# ML estimates for known or invented materials (not calculations)

Ba2Nb5V3O12 (space group Pmmn), Ba and Nb on each other's sites, charge: 0 | ML-r²SCAN | total energy change on exchanging the positions of two nearby atoms 7.7 eV
Ti6TeP3S2 (space group P-3), S and Ti on each other's sites, charge: 0 | ML-r²SCAN | total energy change on exchanging the positions of two nearby atoms 5.8 eV
Ga2Sn3 (space group Cmce), Sn and Ga on each other's sites, charge: 0 | ML-r²SCAN | total energy change on exchanging the positions of two nearby atoms 0.3 eV
VPd3 (space group P63/mmc), paired Pd-on-V and V-on-Pd antisites, charge: 0 | ML-r²SCAN | total energy change on exchanging the positions of two nearby atoms 0.5 eV
Hf3Ni8Ge (space group R3m), Ge and Hf on each other's sites, charge: 0 | ML-r²SCAN | total energy change on exchanging the positions of two nearby atoms 0.8 eV
Sr2CaAg (space group Cmcm), paired Ag-on-Ca and Ca-on-Ag antisites, charge: 0 | ML-r²SCAN | total energy change on exchanging the positions of two nearby atoms 1.0 eV
Ag2Ge (space group I4/mcm), paired Ag-on-Ge and Ge-on-Ag antisites, charge: 0 | ML-r²SCAN | total energy change on exchanging the positions of two nearby atoms 0.4 eV
In5Bi3 (space group Pnma), paired Bi-on-In and In-on-Bi antisites, charge: 0 | ML-r²SCAN | total energy change on exchanging the positions of two nearby atoms 0.2 eV
BaCaSe2 (space group P21/c), Ba and Ca on each other's sites, charge: 0 | ML-r2SCAN+rVV10 | total energy change on exchanging the positions of two nearby atoms 0.8 eV
VOs7 (space group Im-3m), V and Os on each other's sites, charge: 0 | ML-r²SCAN | total energy change on exchanging the positions of two nearby atoms -0.1 eV
C7H5N5 (space group I-4), paired C-on-H and H-on-C antisites, charge: 0 | ML-r²SCAN | total energy change on exchanging the positions of two nearby atoms 1.1 eV
Pt3Te2 (space group Cmcm), paired Pt-on-Te and Te-on-Pt antisites, charge: 0 | ML-r²SCAN | total energy change on exchanging the positions of two nearby atoms 2.2 eV
SrTi2N3 (space group Immm), paired Ti-on-Sr and Sr-on-Ti antisites, charge: 0 | ML-r²SCAN | total energy change on exchanging the positions of two nearby atoms 5.0 eV
Sc2MnNb2FeSi5 (space group Amm2), paired Nb-on-Mn and Mn-on-Nb antisites, charge: 0 | ML-r²SCAN | total energy change on exchanging the positions of two nearby atoms 0.7 eV
RbCeGeS4 (space group P21/m), paired Ge-on-Ce and Ce-on-Ge antisites, charge: 0 | ML-r2SCAN+rVV10 | total energy change on exchanging the positions of two nearby atoms 2.8 eV
CoMoTcO6 (space group P21212), paired Co-on-Tc and Tc-on-Co antisites, charge: 0 | ML-r2SCAN+U+rVV10 | total energy change on exchanging the positions of two nearby atoms 1.7 eV
NbVSiO5 (space group C2/c), paired V-on-Si and Si-on-V antisites, charge: 0 | ML-r²SCAN | total energy change on exchanging the positions of two nearby atoms 2.2 eV
MgAgSn (space group I4/mmm), paired Mg-on-Sn and Sn-on-Mg antisites, charge: 0 | ML-r²SCAN | total energy change on exchanging the positions of two nearby atoms 0.7 eV
Sr2Ag4Ga3Sn (space group P-4m2), paired Sr-on-Sn and Sn-on-Sr antisites, charge: 0 | ML-r²SCAN | total energy change on exchanging the positions of two nearby atoms 1.6 eV
ordered Zr0.75Hf0.25N (space group R-3m), paired Hf-on-Zr and Zr-on-Hf antisites, charge: 0 | ML-r²SCAN | total energy change on exchanging the positions of two nearby atoms -0.1 eV
Sr2Mo3As3 (space group P-6m2), As and Mo on each other's sites, charge: 0 | ML-r²SCAN | total energy change on exchanging the positions of two nearby atoms 5.8 eV
SrC2Al9 (space group P6/mmm), Al and C on each other's sites, charge: 0 | ML-r²SCAN | total energy change on exchanging the positions of two nearby atoms 3.9 eV
VNi4Pd3 (space group I4/mmm), Pd and Ni on each other's sites, charge: 0 | ML-r²SCAN | total energy change on exchanging the positions of two nearby atoms -0.1 eV
Ag2CuO2 (space group Immm), paired Ag-on-Cu and Cu-on-Ag antisites, charge: 0 | ML-r²SCAN | total energy change on exchanging the positions of two nearby atoms 1.0 eV
Cu2MoO4 (space group I-43d), Cu and Mo on each other's sites, charge: 0 | ML-r²SCAN | total energy change on exchanging the positions of two nearby atoms 3.5 eV
Co2Pt3O8 (space group R-3m), Pt and Co on each other's sites, charge: 0 | ML-r2SCAN+U | total energy change on exchanging the positions of two nearby atoms 1.9 eV
FeSn2(CN)6 (space group P-3), paired Fe-on-C and C-on-Fe antisites, charge: 0 | ML-r²SCAN | total energy change on exchanging the positions of two nearby atoms 3.3 eV
Ag2NbSbO6 (space group R-3), paired Sb-on-Ag and Ag-on-Sb antisites, charge: 0 | ML-r²SCAN | total energy change on exchanging the positions of two nearby atoms 3.4 eV
Ho2MnOs3 (space group R-3m), Ho and Os on each other's sites, charge: 0 | ML-r²SCAN | total energy change on exchanging the positions of two nearby atoms 2.9 eV
Co21Ga2Be6 (space group Fm-3m), Co and Ga on each other's sites, charge: 0 | ML-r²SCAN | total energy change on exchanging the positions of two nearby atoms -0.1 eV
ZnSnSi (space group P213), paired Sn-on-Si and Si-on-Sn antisites, charge: 0 | ML-r2SCAN+rVV10 | total energy change on exchanging the positions of two nearby atoms 0.2 eV
PdAlCr4S8 (space group I-4m2), paired Pd-on-Cr and Cr-on-Pd antisites, charge: 0 | ML-r2SCAN+rVV10 | total energy change on exchanging the positions of two nearby atoms 1.0 eV